* Pt8Hf2As in Amm2, no. 38: ML-DFT-r2SCAN ρλ 25.9 ×10⁻¹⁶ Ω m²
* MgPt2Ga2 in C2/c: ML-DFT-r2SCAN ρλ 22.3 ×10⁻¹⁶ Ω m²
* Ni3La in R-3m, no. 166: ML-DFT-r2SCAN ρλ 17.5 ×10⁻¹⁶ Ω m²
* Sm3Tm3Si4NiGe in Pnma, no. 62: ML-DFT-r2SCAN ρλ 39.5 ×10⁻¹⁶ Ω m²